Rough figures, taken from calculations and perturbed at random.

The approximate HSE06 hybrid DFT value of the binding energy (positive if they attract) (between neutral defects) for the Al_Zn–F_O complex in monoclinic indium gallium zinc oxide InGaZnO4 (P2/m, #10, compositionally ordered alloy) is -0.09 eV.
We report the approximate HSE06 hybrid DFT binding energy (positive if they attract) (between neutral defects) for the Sc_Al–Zr_Al complex in 2H-AlN as -0.12 eV.
With approximate HSE06 hybrid DFT, the binding energy (positive if they attract) (between neutral defects) for the Pt_Si–H_i complex in diamond cubic Si (Fd-3m, #227) is about 2.0 eV.
When the P_Si–O_i complex in 4H-SiC is treated with approximate HSE06 hybrid DFT, the binding energy (positive if they attract) (between neutral defects) is 1.0 eV.
For Al on Hf's site next to W on Hf's site in HfZrO4 (Pc, an ordered alloy), approximate HSE06 hybrid DFT gives the binding energy (positive if they attract) (between neutral defects) as 3.13 eV.
Approximate HSE06 hybrid DFT predicts the binding energy (positive if they attract) (between neutral defects) for a vacancy of As next to interstitial H in cubic BAs (F-43m) (remark: v_As–H_i(0) can rearrange into a lower defect; v_As–H_i can rearrange into a lower defect; v_As(0) can rearrange into a lower defect) to be 3.28 eV.
The table lists the approximate HSE06 hybrid DFT binding energy (positive if they attract) (between neutral defects) for the V_Sn–H_i complex in α-SnO as about 2.66 eV.
For the C_Si–H_i complex in 4H-SiC (P63mc, #186), we find the approximate HSE06 hybrid DFT binding energy (positive if they attract) (between neutral defects) to be 2.64 eV.
The binding energy (positive if they attract) (between neutral defects) for a vacancy of Ga next to interstitial H in zinc-blende GaAs (F-43m) (remark: v_Ga–H_i can rearrange into a lower defect; v_Ga can rearrange into a lower defect), according to approximate HSE06 hybrid DFT, is 2.7 eV.
